# Output of a DFT surrogate for real and hypothetical materials (not simulated directly)

ML-r²SCAN+rVV10 with HSE06 band edges predicts that P-62m TaN(10-10) on R-3m RbLaO2(0001) (remark: this method failed a lab check) has an n-type Schottky barrier of 4.15 eV. ML-r²SCAN+rVV10 with HSE06 band edges gives a LaRu2 (111)/LiF (100) Schottky contact (remark: this method failed a lab check) an n-type Schottky barrier of 4.37 eV. ML-r²SCAN+rVV10 with HSE06 band edges gives an Al (110)/BaSnO3 (110) Schottky contact, lattice match 3 (remark: this method failed a lab check) an n-type Schottky barrier of -0.61 eV. ML-r²SCAN+rVV10 with HSE06 band edges gives a Hf (0001)/K2PdCl4 (201) Schottky contact (remark: this method failed a lab check) an n-type Schottky barrier of 0.47 eV. ML-r²SCAN+rVV10 with HSE06 band edges predicts that a Mn2Au (110)/WSe2 (0001) Schottky contact (remark: this method failed a lab check) has an n-type Schottky barrier of 0.50 eV. ML-r²SCAN+rVV10 with HSE06 band edges gives I41md NbP(001) on Pmc21 InGaN2(110) [wurtzite (10-10)] (remark: this method failed a lab check) an n-type Schottky barrier of -0.22 eV. ML-r²SCAN+rVV10 with HSE06 band edges gives Pm-3m YAg(100) on R-3m GaGeTe(0001) (remark: this method failed a lab check) an n-type Schottky barrier of 0.73 eV. ML-r²SCAN+rVV10 with HSE06 band edges predicts that a Ta2C (01-11)/RbGeI3 (100) Schottky contact (remark: this method failed a lab check) has an n-type Schottky barrier of 0.61 eV. ML-r²SCAN+rVV10 with HSE06 band edges predicts that P-3m1 Ti2O(01-11) on Pm-3m SrTiO3(110) (remark: this method failed a lab check) has an n-type Schottky barrier of 0.04 eV. ML-r²SCAN+rVV10 with HSE06 band edges predicts that a Zr (0001)/AgInTe2 (110) Schottky contact (remark: this method failed a lab check) has an n-type Schottky barrier of -0.09 eV. ML-r²SCAN+rVV10 with HSE06 band edges predicts that Pm-3m Ti3InN(100) on Fm-3m K2Te(111) (remark: this method failed a lab check) has an n-type Schottky barrier of 0.15 eV. ML-r²SCAN+rVV10 with HSE06 band edges gives P-3m1 PtTe2(0001) on Fddd RuAl2(001) (remark: this method failed a lab check) an n-type Schottky barrier of 0.70 eV. ML-r²SCAN+rVV10 with HSE06 band edges predicts that a WN (0001)/CuGaS2 (101) Schottky contact (remark: this method failed a lab check) has an n-type Schottky barrier of 1.10 eV. ML-r²SCAN+rVV10 with HSE06 band edges predicts that P63/mmc Ti3Al(0001) on Pnnm RuAs2(001) (remark: this method failed a lab check) has an n-type Schottky barrier of 0.58 eV. ML-r²SCAN+rVV10 with HSE06 band edges predicts that a Nb (111)/In2O3 (110) Schottky contact (remark: this method failed a lab check) has an n-type Schottky barrier of -0.48 eV. ML-r²SCAN+rVV10 with HSE06 band edges predicts that a Mg (0001)/MgAs4 (103) Schottky contact (remark: this method failed a lab check) has an n-type Schottky barrier of 0.63 eV.